Estimates from a network trained on simulations for materials that may not exist (not calculations):

ML-r2SCAN+U+rVV10 predicts that O6 Sr2 Ti1 V1 (space group C2/m, No. 12) has a mean electron effective mass of 0.79 m_e.

ML-hybrid DFT (HSE06) predicts that Ba1 Li2 Mg2 Sn2 (space group R-3m, No. 166) has an estimated band gap of 0.00 eV.

ML-r2SCAN+rVV10 gives amorphous Zn79Ba21 oxide (remark: a learned potential made the glass) a formation energy of -1.84 eV/atom.

ML-DFT (r2SCAN) gives IrSn on Ge(111) an interface energy of 0.42 J/m².

ML-DFT (r2SCAN) predicts that Fe6 O30 Sr2 Ta4 Te3 (space group P1, No. 1) has an electronic permittivity by r2SCAN of 4.71.

ML-r2SCAN with HSE06's shift predicts that AlSiOxNy glass (Al:Si = 67:33, O:N = 67:33) (remark: a learned potential made the glass; this method failed a lab check) has an estimated Tauc gap of 5.08 eV.

ML-r2SCAN+rVV10 gives the orthorhombic ZrSi2 (001)/cubic BeTe (110) interface (remark: this method failed a lab check) a work of separation of 0.67 J/m².

ML-DFT (r2SCAN) predicts that N1 Si1 Ti2 (10-10) (space group P6_3/mmc, No. 194) has a work function of 3.59 eV.

ML-r2SCAN+rVV10 gives Im-3m Nb(100) on R-3m RbTmO2(10-14), fit 2 (remark: this method failed a lab check) a work of separation of 1.18 J/m².

ML-DFT (r2SCAN) gives C1 Ni2 P2 Tb1 (space group I4/mmm, No. 139) a formation energy of -0.71 eV/atom.

ML-hybrid DFT (HSE06) predicts that (Si4H8N10)I2·2H2O (space group P-1, No. 2) has an estimated band gap of 5.00 eV.

ML-DFT (r2SCAN) predicts that Ho1 P2 Tc2 (space group Pm, No. 6) (remark: 4f levels left out) has an estimated band gap of 0.00 eV.